# Neural-network predictions for materials that may not exist

| Compound | Space group | Theory | Remark | Result |
|---|---|---|---|---|
| Hf1 Pt1 Si2(111) surface | No. 11 | ML-r²SCAN | - | workfunction 4.45 eV |
| graphite/monolayer GaSe | - | ML-r2SCAN+rVV10 | - | unrelaxed W_sep 0.28 J m⁻² |
| ZrSiO4(110) [I41/amd] with a PrMg(100) [Pm-3m] overlayer | - | ML-r2SCAN+rVV10 with HSE06 band edges | this method failed a lab check; 4f levels left out | electron injection barrier 1.14 eV |
| In6 O12 Te1 | No. 146 | ML-r²SCAN | - | elastic shear modulus 69 GPa |